Estimates, from a fitted model

ML-estimated mean atomic volume [Å³ per atom]
Hf3Ge7, 17.75
Rb2CdCl3.9Br0.1, 31.3
ScPt₀.₄Au₀.₆Ga, 17.56
CaP₃SO₉, 14.52
DySm₂IS₄, 25.5
BaSrGa₃.₉₉Gd₀.₀₁O₈, 14.62
Y₃Ta₃Al₃Ga₅O₂₄, 11.84
Tl₂NiPbN₆O₁₂, 13.79